# Values estimated by a neural network for materials that may not exist (not simulated directly)

[ML-HSE06 on a learned potential's paths] In6Si6S14O7 (P41212), In migration by the vacancy mechanism, charge: 3, path: the easiest: migration energy barrier = 1.2 eV
[ML-r2SCAN on a learned potential's paths] Mo-Re compound Mo6Re (C2/m), rhenium vacancy hopping, path: the easiest: migration energy barrier = 2.6 eV